Within ML-r2SCAN+rVV10 with HSE06 band edges, P-3m1 Ta2C(0001) on P63mc ZnS(10-10) [4H polytype] (remark: this method failed a lab check) is found to have a Schottky barrier to the conduction band of 1.1 eV.
Within ML-r2SCAN+rVV10 with HSE06 band edges, a Pm-3m MgAu(100) contact on Pbca PdS2(001) (remark: this method failed a lab check) is found to have a Schottky barrier to the conduction band of 0.3 eV.
P63/mmc Co(10-10) on P-4m2 CdZnTe2(100) [zincblende (110)] was studied in ML-r2SCAN+rVV10 with HSE06 band edges (remark: this method failed a lab check), where its Schottky barrier to the conduction band equals 0.5 eV.
a P-3m1 ZrTe2(0001) contact on F-43m CdS(100) was studied in ML-r2SCAN+rVV10 with HSE06 band edges (remark: this method failed a lab check), where its Schottky barrier to the conduction band equals 1.3 eV.
Within ML-r2SCAN+rVV10 with HSE06 band edges, an I4/mmm In(101) contact on Pnma GeSe(100) (remark: this method failed a lab check) is found to have a Schottky barrier to the conduction band of 0.6 eV.
a P63/mmc VP(10-10) contact on F-43m ThNiSn(110) was studied in ML-r2SCAN+rVV10 with HSE06 band edges (remark: this method failed a lab check), where its Schottky barrier to the conduction band equals -0.1 eV.
a R-3m Sb(0001) contact on Pbcm PbO(100) was studied in ML-r2SCAN+rVV10 with HSE06 band edges (remark: this method failed a lab check), where its Schottky barrier to the conduction band equals 1.4 eV.
Within ML-r2SCAN+rVV10 with HSE06 band edges, P63/mmc Pr(0001) on Fm-3m ScN(100) (remark: this method failed a lab check; 4f levels left out) is found to have a Schottky barrier to the conduction band of -0.1 eV.
an Im-3m V(110) contact on R-3 ZnTiO3(10-14) was studied in ML-r2SCAN+rVV10 with HSE06 band edges (remark: this method failed a lab check), where its Schottky barrier to the conduction band equals 0.8 eV.
Within ML-r2SCAN+rVV10 with HSE06 band edges, a Pm-3m AuZn(110) contact on P-3m1 Er2O2Se(0001) (remark: this method failed a lab check; 4f levels left out) is found to have a Schottky barrier to the conduction band of 1.7 eV.
Pm-3m ErMg(100) on Fd-3m MgIn2S4(100) was studied in ML-r2SCAN+rVV10 with HSE06 band edges (remark: this method failed a lab check; 4f levels left out), where its Schottky barrier to the conduction band equals 0.1 eV.
Within ML-r2SCAN+rVV10 with HSE06 band edges, Fm-3m Pt(111) on I-42m Cu2ZnGeS4(103) (remark: this method failed a lab check) is found to have a Schottky barrier to the conduction band of 0.9 eV.
Pm-3m ScPt3(100) on C2/c Li3TaO4(001) was studied in ML-r2SCAN+rVV10 with HSE06 band edges (remark: this method failed a lab check), where its Schottky barrier to the conduction band equals 2.2 eV.
a P63/mmc Ru(0001) contact on F-43m AlP(110) was studied in ML-r2SCAN+rVV10 with HSE06 band edges (remark: this method failed a lab check), where its Schottky barrier to the conduction band equals 0.5 eV.
a P6/mmm ThIr5(10-10) contact on P63/mmc InSe(0001) was studied in ML-r2SCAN+rVV10 with HSE06 band edges (remark: this method failed a lab check), where its Schottky barrier to the conduction band equals 0.5 eV.
an Im-3m Li(111) contact on P63mc AlN(0001)B, fit 2 was studied in ML-r2SCAN+rVV10 with HSE06 band edges (remark: this method failed a lab check), where its Schottky barrier to the conduction band equals 1.8 eV.